# A fitted model's guesses (not calculations)

We ran an ML model of the study of adsorption in HSE06+D4 (starting from r2SCAN's structures) on the (1 0 0) surface plane of CrGaO<sub>3</sub> (No. 12) and found that its adsorption energy of hydrogen from HSE06 with the D4 dispersion correction is 1.2 eV.
When Al0.875Ga0.125N/In0.125Al0.875N on Al0.8125Ga0.1875N(0001) is calculated with ML-HSE06+SOC (remark: this method failed a lab check), the ΔE<sub>c</sub> (In<sub>0.125</sub>Al<sub>0.875</sub>N relative to Al<sub>0.875</sub>Ga<sub>0.125</sub>N) is -0.6 eV.
When Amm2 La4O4Se3(110) on P21/c TaON(100) is calculated with ML-r2SCAN+rVV10 with HSE06 band edges, the ΔE<sub>v</sub> (La<sub>4</sub>O<sub>4</sub>Se<sub>3</sub> relative to TaON) is 1.5 eV.
When amorphous Ge<sub>47</sub>Se<sub>49</sub>S<sub>4</sub> (at.%) is calculated with ML-r2SCAN+rVV10 (remark: a learned potential made the glass), the ρ is 4.6 g cm⁻³.
When β-AlGaO3/β-Al0.25In0.25Ga1.5O3 on β-Ga2O3(001) is calculated with an ML model of a dielectric-dependent hybrid+SOC (remark: this method failed a lab check), the ΔE<sub>c</sub> (β-Al<sub>0.25</sub>In<sub>0.25</sub>Ga<sub>1.5</sub>O<sub>3</sub> relative to β-AlGaO<sub>3</sub>) is -0.9 eV.
When the (010) surface of Ti2Al5Ge (Cmmm) is calculated with ML-r2SCAN meta-GGA, the WF is 4.1 eV.
We ran ML-DFT (PBEsol) on Cr5P6 (Cmmm) and found that its bulk elastic modulus is 178 GPa.
We ran ML-r2SCAN meta-GGA on the V–Cd antisite pair in Cd<sub>7</sub>V<sub>6</sub> (No. 2) (charge: 0) and found that its formation energy of a pair of neighbouring anti-site defects is 1.0 eV.
We ran ML-HSE06 hybrid DFT on Ba<sub>8</sub>Br<sub>18</sub>Cl<sub>6</sub>SnV<sub>3</sub> (No. 6) and found that its predicted electronic band gap is 1.9 eV.
We ran ML-r2SCAN+U on CaCo<sub>2</sub>La<sub>3</sub>O<sub>8</sub> (No. 2) and found that its effective mass (holes) is 1.7 m_0.
We ran ML-r2SCAN+rVV10 on C<sub>2</sub>H<sub>8</sub>PNO<sub>3</sub> (No. 15) and found that its electron effective mass is 0.9 m_0.
When the Au_Pd + Pd_Au antisite pair in Au<sub>12</sub>Pd<sub>11</sub>RhSc<sub>2</sub>Y<sub>2</sub> (No. 8) (charge: 0) is calculated with ML-r2SCAN meta-GGA, the formation energy of a pair of neighbouring anti-site defects is -0.1 eV.